Neural-network predictions for real and hypothetical materials

## GeSeO [P2_1/c]
ML-r²SCAN+rVV10 results
Young's modulus: 29.9 GPa